# Surrogate-model predictions (not first-principles results)

junction between AlₓGa₁₋ₓSb (x = 0.25) and InAs₀.₃₁₂₅P₀.₄₃₇₅Sb₀.₂₅, (001) orientation, at the in-plane lattice constant of GaSb by ML-HSE06 with spin–orbit coupling (remark: this method failed a lab check) -> conduction-band edge of the second layer above that of the first layer -0.85 eV
junction between GaAs and In₀.₁₈₇₅Al₀.₇₅Ga₀.₀₆₂₅As₀.₅Sb₀.₅, (001) orientation, at the in-plane lattice constant of GaAs by ML-HSE06 with spin–orbit coupling (remark: this method failed a lab check) -> conduction-band edge of the second layer above that of the first layer 0.08 eV
junction between InAs and GaAs₁₋ₓPₓ (x = 0.375), (001) orientation, at the in-plane lattice constant of AlP by ML-HSE06 with spin–orbit coupling (remark: this method failed a lab check) -> conduction-band edge of the second layer above that of the first layer 0.96 eV
junction between In₀.₁₂₅Ga₀.₈₇₅As₀.₂₅Sb₀.₇₅ and Hg₀.₂₅Cd₀.₇₅S₀.₃₇₅Se₀.₄₃₇₅Te₀.₁₈₇₅, (001) orientation, at the in-plane lattice constant of GaSb by ML-HSE06 with spin–orbit coupling (remark: this method failed a lab check) -> conduction-band edge of the second layer above that of the first layer -0.42 eV
junction between AlₓGa₁₋ₓN (x = 0.9375) and In₀.₀₆₂₅Al₀.₆₂₅Ga₀.₃₁₂₅N, (0001) orientation, at the in-plane lattice constant of ZnO by ML-HSE06 with spin–orbit coupling (remark: this method failed a lab check) -> conduction-band edge of the second layer above that of the first layer -0.65 eV
junction between InₓGa₁₋ₓAs (x = 0.625) and AlAs₁₋ₓSbₓ (x = 0.375), (001) orientation, at the in-plane lattice constant of GaAs by ML-HSE06 with spin–orbit coupling (remark: this method failed a lab check) -> conduction-band edge of the second layer above that of the first layer 0.55 eV
junction between In₀.₂₅Al₀.₁₂₅Ga₀.₆₂₅As and GaAs, (001) orientation, at the in-plane lattice constant of GaAs₀.₆₈₇₅Sb₀.₃₁₂₅ by ML-HSE06 with spin–orbit coupling (remark: this method failed a lab check) -> conduction-band edge of the second layer above that of the first layer 0.05 eV
junction between GaSb and AlₓGa₁₋ₓSb (x = 0.3125), (001) orientation, at the in-plane lattice constant of AlAs by ML-HSE06 with spin–orbit coupling (remark: this method failed a lab check) -> conduction-band edge of the second layer above that of the first layer -0.07 eV
junction between GaAs₁₋ₓSbₓ (x = 0.9375) and In₀.₃₁₂₅Al₀.₆₈₇₅As₀.₈₁₂₅Sb₀.₁₈₇₅, (110) orientation, at the in-plane lattice constant of GaAs by ML-HSE06 with spin–orbit coupling (remark: this method failed a lab check) -> conduction-band edge of the second layer above that of the first layer 0.06 eV
Hg0.0625Cd0.9375S/In0.25Ga0.75As0.5P0.5 on ZnTe(110) by ML-HSE06 with spin–orbit coupling (remark: this method failed a lab check) -> conduction-band edge of the second layer above that of the first layer -0.09 eV
Zn0.5625Cd0.4375Se/AlAs0.4375Sb0.5625 on InP(001) by ML-HSE06 with spin–orbit coupling (remark: this method failed a lab check) -> conduction-band edge of the second layer above that of the first layer 0.77 eV
junction between Ge₁₋ₓSnₓ (x = 0.0625) and Si₁₋ₓGeₓ (x = 0.625), (001) orientation, at the in-plane lattice constant of GaAs by ML-HSE06 with spin–orbit coupling (remark: this method failed a lab check) -> conduction-band edge of the second layer above that of the first layer -0.09 eV
Si0.875Ge0.125/Ge on Si0.25Ge0.75(110) by ML-HSE06 with spin–orbit coupling (remark: this method failed a lab check) -> conduction-band edge of the second layer above that of the first layer 0.38 eV
junction between GaAs₁₋ₓSbₓ (x = 0.375) and AlₓGa₁₋ₓAs (x = 0.625), (001) orientation, at the in-plane lattice constant of GaAs by ML-HSE06 with spin–orbit coupling (remark: this method failed a lab check) -> conduction-band edge of the second layer above that of the first layer 0.17 eV
junction between Si₁₋ₓGeₓ (x = 0.25) and InₓGa₁₋ₓP (x = 0.75), (001) orientation, at the in-plane lattice constant of Ge₀.₉Sn₀.₁ by ML-HSE06 with spin–orbit coupling (remark: this method failed a lab check) -> conduction-band edge of the second layer above that of the first layer 0.49 eV
junction between GaAs and Zn₀.₈₁₂₅Mg₀.₁₈₇₅S₀.₁₂₅Se₀.₈₇₅, (001) orientation, at the in-plane lattice constant of GaAs₀.₅P₀.₅ by ML-HSE06 with spin–orbit coupling (remark: this method failed a lab check) -> conduction-band edge of the second layer above that of the first layer 0.02 eV
junction between InₓAl₁₋ₓAs (x = 0.3125) and InₓAl₁₋ₓAs (x = 0.125), (001) orientation, at the in-plane lattice constant of AlAs₀.₇₅Sb₀.₂₅ by ML-HSE06 with spin–orbit coupling (remark: this method failed a lab check) -> conduction-band edge of the second layer above that of the first layer -0.11 eV
junction between Mg₀.₀₆₂₅Cd₀.₁₂₅Zn₀.₈₁₂₅O and MgₓZn₁₋ₓO (x = 0.125), (0001) orientation, at the in-plane lattice constant of Mg₀.₃₇₅Zn₀.₆₂₅O by ML-HSE06 with spin–orbit coupling (remark: this method failed a lab check) -> conduction-band edge of the second layer above that of the first layer 0.40 eV
InAs/Al0.5Ga0.5As0.3125Sb0.6875 on Al0.3125Ga0.6875Sb(001) by ML-HSE06 with spin–orbit coupling (remark: this method failed a lab check) -> conduction-band edge of the second layer above that of the first layer 1.06 eV
junction between InAs and In₀.₆₂₅Al₀.₃₇₅As₀.₄₃₇₅P₀.₅₆₂₅, (001) orientation, at the in-plane lattice constant of Al₀.₁₂₅Ga₀.₈₇₅Sb by ML-HSE06 with spin–orbit coupling (remark: this method failed a lab check) -> conduction-band edge of the second layer above that of the first layer 0.70 eV
In0.1875Ga0.8125Sb/In0.25Al0.75As0.6875Sb0.3125 on InP(001) by ML-HSE06 with spin–orbit coupling (remark: this method failed a lab check) -> conduction-band edge of the second layer above that of the first layer 0.17 eV
Hg0.1875Zn0.8125Se/MgS0.9375Te0.0625 on Ge(110) by ML-HSE06 with spin–orbit coupling (remark: this method failed a lab check) -> conduction-band edge of the second layer above that of the first layer 1.00 eV
junction between Si₀.₅₆₂₅Ge₀.₄₀₆₂₅Sn₀.₀₃₁₂₅ and Si₁₋ₓGeₓ (x = 0.1875), (001) orientation, at the in-plane lattice constant of Ge by ML-HSE06 with spin–orbit coupling (remark: this method failed a lab check) -> conduction-band edge of the second layer above that of the first layer -0.27 eV
In0.125Al0.875N/In0.0625Al0.1875Ga0.75N on Al0.5Ga0.5N(10−10) by ML-HSE06 with spin–orbit coupling (remark: this method failed a lab check) -> conduction-band edge of the second layer above that of the first layer -0.49 eV
junction between GaAs₁₋ₓPₓ (x = 0.875) and Zn₀.₆₈₇₅Mg₀.₃₁₂₅S₀.₅₆₂₅Se₀.₄₃₇₅, (001) orientation, at the in-plane lattice constant of GaAs by ML-HSE06 with spin–orbit coupling (remark: this method failed a lab check) -> conduction-band edge of the second layer above that of the first layer 0.12 eV
junction between In₀.₁₈₇₅Ga₀.₈₁₂₅As₀.₇₅P₀.₂₅ and GaP, (001) orientation, at the in-plane lattice constant of AlAs₀.₆₈₇₅P₀.₃₁₂₅ by ML-HSE06 with spin–orbit coupling (remark: this method failed a lab check) -> conduction-band edge of the second layer above that of the first layer 0.06 eV
junction between GaAs₁₋ₓSbₓ (x = 0.75) and InₓAl₁₋ₓSb (x = 0.5625), (110) orientation, at the in-plane lattice constant of GaSb by ML-HSE06 with spin–orbit coupling (remark: this method failed a lab check) -> conduction-band edge of the second layer above that of the first layer 0.64 eV
junction between In₀.₁₂₅Ga₀.₈₇₅As₀.₁₂₅Sb₀.₈₇₅ and In₀.₈₇₅Al₀.₁₂₅As₀.₈₇₅Sb₀.₁₂₅, (001) orientation, at the in-plane lattice constant of GaSb by ML-HSE06 with spin–orbit coupling (remark: this method failed a lab check) -> conduction-band edge of the second layer above that of the first layer -0.51 eV
junction between GaAs and ZnₓCd₁₋ₓSe (x = 0.8125), (001) orientation, at the in-plane lattice constant of GaAs by ML-HSE06 with spin–orbit coupling (remark: this method failed a lab check) -> conduction-band edge of the second layer above that of the first layer -0.07 eV
In0.125Al0.875As/In0.8125Al0.1875As0.25P0.75 on InP(001) by ML-HSE06 with spin–orbit coupling (remark: this method failed a lab check) -> conduction-band edge of the second layer above that of the first layer -0.30 eV
junction between GaAs₁₋ₓPₓ (x = 0.25) and InₓAl₁₋ₓP (x = 0.375), (001) orientation, at the in-plane lattice constant of GaAs by ML-HSE06 with spin–orbit coupling (remark: this method failed a lab check) -> conduction-band edge of the second layer above that of the first layer -0.10 eV
junction between InₓAl₁₋ₓAs (x = 0.6875) and In₀.₇₅Al₀.₂₅As₀.₄₃₇₅P₀.₅₆₂₅, (110) orientation, at the in-plane lattice constant of InP by ML-HSE06 with spin–orbit coupling (remark: this method failed a lab check) -> conduction-band edge of the second layer above that of the first layer 0.10 eV